| compound | method | remark | formation energy [eV atom⁻¹] |
|---|---|---|---|
| B20.6Y11.3Sr10.1O58 glass | ML-r2SCAN+rVV10 | a learned potential made the glass | -3.17 |